Learned estimates of DFT results for materials that may not exist.

ZnO/In0.1875Al0.6875Ga0.125N on GaN(0001) by ML-HSE06 + spin-orbit coupling (remark: this method failed a lab check) -> hole barrier from the first layer into the second 0.35 eV
TaC (100)/single-layer PbI2 by ML-r2SCAN+rVV10 with HSE06 band edges (remark: this method failed a lab check) -> electron barrier -0.49 eV
Ge2In3O18Sb3Zr [P2, monoclinic] by ML-r2SCAN -> mean electron effective mass 0.29 m_e
AlLa2Pt6 [P-3m1, trigonal], neutral vacancy on the lanthanum sublattice, under lanthanum-rich conditions by ML-r2SCAN -> formation energy 5.15 eV
S3SeZn4 [P-43m, cubic], vacancy on the selenium sublattice by ML-DD-RSH-CAM (remark: further charges may be stable) -> transition level above valence band (0/-1) 3.26 eV
CdCuHgInTe4 [P1, triclinic] by ML-r2SCANh (remark: without LO-TO splitting) -> highest zone-center phonon frequency 176 cm-1
amorphous W29Te47Se24 by ML-r2SCAN with HSE06's shift (remark: a learned potential made the glass; this method failed a lab check) -> estimated Tauc gap 1.33 eV
Hf3Pd [P63/mmc, hexagonal] by ML-r2SCAN -> bulk modulus 126 GPa
W0.46Nb0.46Y0.08O2.65 glass by ML-r2SCAN+rVV10 (remark: a learned potential made the glass) -> Young's modulus 43.5 GPa
BrCN [Pmmn, orthorhombic], vacancy on the nitrogen sublattice by ML-HSE06 (remark: further charges may be stable) -> transition level above valence band (+1/0) 2.07 eV
AlLiSe4Zn2 (102) [I-4, tetragonal] by ML-r2SCAN+rVV10 -> surface energy 0.62 J/m2
Bi2InLi3 [P-3m1, trigonal] by ML-HSE06 -> estimated band gap 0.00 eV
Ac2In2MgO7Os [Pmmm, orthorhombic] by ML-r2SCAN -> bulk modulus 127 GPa
Ga6Ni3Pd2Rh12V3 [C2, monoclinic] by ML-r2SCAN -> estimated band gap 0.00 eV
RbS16Ti9 [P-3m1, trigonal] by ML-r2SCAN -> shear modulus 20.3 GPa
amorphous Ga33Sb27Te36Se4 by ML-r2SCAN+rVV10 (remark: a learned potential made the glass) -> formation energy -0.18 eV/atom